ML-r2SCAN gives Ca$_2$RhH$_6$ in No. 225 a shear modulus of 35 GPa.
ML-r2SCAN with HSE06 band edges gives SnP3 on 4H-SiC(000-1) (remark: this method failed a lab check) an electron barrier of 0.9 eV.
ML-r2SCAN+rVV10 with HSE06 band edges predicts that P-3m1 Co2AlSi2(0001) on R-3 La4Ti3O12(0001) (remark: this method failed a lab check) has an electron barrier of 0.5 eV.
ML-r2SCAN+rVV10 gives SnSi$_2$O$_5$ in No. 128 a mean electron mass of 1.0 m_e.
ML-r2SCAN gives Mg$_2$MoO$_5$ in No. 63 a hole mass of 1.8 m_e.
ML-r2SCAN+rVV10 gives the (203) surface plane of Pt$_3$Al$_2$Ga in No. 123 a work function of 4.8 eV.
ML-HSE06 gives melt-quenched amorphous SiAlYO$_x$N$_y$ (Si:Al:Y = 77:18:5, O:N = 80:20) (remark: a learned potential made the glass) a predicted gap with tail states of 4.9 eV.
ML-r2SCAN predicts that Ca2La2O5 in R-3m has a static permittivity of 25.